Machine-learning estimates for possibly hypothetical materials (not first-principles results)

We ran ML-r²SCAN+rVV10 on amorphous Ni35Si29W20Ba16 oxide (remark: a learned potential made the glass) and found that its dens. is 4.80 g/cm^3. We ran ML-r²SCAN on Zn3(BO3)2 (P-1) (temperature: 300) and found that its mean κ_lat at 300 K with no phonon–isotope scattering (r2SCAN phonon BTE) is 5.0 W/(m K).